- monolayer PtSe<sub>2</sub> in contact with NiAl(110): ML-r2SCAN+rVV10 ideal work of separation (unrelaxed) 1.1 J/m2
- monolayer phosphorene on Co(10-10): ML-r2SCAN+rVV10 ideal work of separation (unrelaxed) 3.8 J/m2
- monolayer SnS on ZrSiSe: ML-r2SCAN+rVV10 ideal work of separation (unrelaxed) 0.3 J/m2
- monolayer HfS<sub>2</sub> in contact with Fe(110): ML-r2SCAN+rVV10 ideal work of separation (unrelaxed) 1.6 J/m2
- monolayer HfS<sub>2</sub> in contact with As(01-12): ML-r2SCAN+rVV10 ideal work of separation (unrelaxed) 0.3 J/m2
- monolayer MoSSe (S side down) in contact with TiN(100): ML-r2SCAN+rVV10 ideal work of separation (unrelaxed) 0.8 J/m2
- monolayer SnSe in contact with Os(0001): ML-r2SCAN+rVV10 ideal work of separation (unrelaxed) 2.5 J/m2
- monolayer WSSe (S side down) in contact with TiN(110): ML-r2SCAN+rVV10 ideal work of separation (unrelaxed) 1.2 J/m2
- monolayer TiS3 on PdTe2: ML-r2SCAN+rVV10 ideal work of separation (unrelaxed) 0.3 J/m2
- monolayer GeS in contact with In(001): ML-r2SCAN+rVV10 ideal work of separation (unrelaxed) 0.5 J/m2
- monolayer PtS<sub>2</sub> in contact with Co(10-10): ML-r2SCAN+rVV10 ideal work of separation (unrelaxed) 2.1 J/m2
- monolayer WSe2 on CoSi2(111): ML-r2SCAN+rVV10 ideal work of separation (unrelaxed) 0.4 J/m2
- monolayer BiOCl in contact with Mo(100): ML-r2SCAN+rVV10 ideal work of separation (unrelaxed) 1.1 J/m2
- monolayer h-BN in contact with Sb(01-12): ML-r2SCAN+rVV10 ideal work of separation (unrelaxed) 0.3 J/m2
- monolayer h-BN in contact with As(0001): ML-r2SCAN+rVV10 ideal work of separation (unrelaxed) 0.2 J/m2
- monolayer TiS<sub>3</sub> in contact with ZrN(100): ML-r2SCAN+rVV10 ideal work of separation (unrelaxed) 2.8 J/m2
- monolayer HfS<sub>2</sub> in contact with In(101): ML-r2SCAN+rVV10 ideal work of separation (unrelaxed) 0.5 J/m2
- monolayer WSi<sub>2</sub>N<sub>4</sub> in contact with Sn(101): ML-r2SCAN+rVV10 ideal work of separation (unrelaxed) 0.3 J/m2
- monolayer WSe<sub>2</sub> in contact with Pt(111): ML-r2SCAN+rVV10 ideal work of separation (unrelaxed) 0.9 J/m2
- monolayer GeS in contact with MoSi<sub>2</sub>(110): ML-r2SCAN+rVV10 ideal work of separation (unrelaxed) 1.4 J/m2
- monolayer SnO in contact with W(100): ML-r2SCAN+rVV10 ideal work of separation (unrelaxed) 2.7 J/m2
- monolayer ZrSe<sub>2</sub> in contact with Ta<sub>2</sub>Se: ML-r2SCAN+rVV10 ideal work of separation (unrelaxed) 0.4 J/m2
- monolayer BiOCl in contact with Cu(110): ML-r2SCAN+rVV10 ideal work of separation (unrelaxed) 0.5 J/m2
- monolayer GaTe in contact with Y(0001): ML-r2SCAN+rVV10 ideal work of separation (unrelaxed) 3.0 J/m2
- monolayer SnS in contact with Al(100): ML-r2SCAN+rVV10 ideal work of separation (unrelaxed) 0.5 J/m2
- monolayer InSe in contact with HfN(100): ML-r2SCAN+rVV10 ideal work of separation (unrelaxed) 2.2 J/m2
- monolayer GaSe in contact with Sb(0001): ML-r2SCAN+rVV10 ideal work of separation (unrelaxed) 0.2 J/m2
- monolayer MoSi<sub>2</sub>N<sub>4</sub> in contact with Ag(100): ML-r2SCAN+rVV10 ideal work of separation (unrelaxed) 0.4 J/m2
- monolayer PdSe<sub>2</sub> in contact with TiS<sub>2</sub>: ML-r2SCAN+rVV10 ideal work of separation (unrelaxed) 0.3 J/m2
- monolayer α-In<sub>2</sub>Se<sub>3</sub> (octahedral In down) in contact with VTe<sub>2</sub>: ML-r2SCAN+rVV10 ideal work of separation (unrelaxed) 0.3 J/m2
- monolayer PtTe<sub>2</sub> in contact with Pt(110): ML-r2SCAN+rVV10 ideal work of separation (unrelaxed) 2.2 J/m2
- monolayer h-BN in contact with Ru(10-11): ML-r2SCAN+rVV10 ideal work of separation (unrelaxed) 0.7 J/m2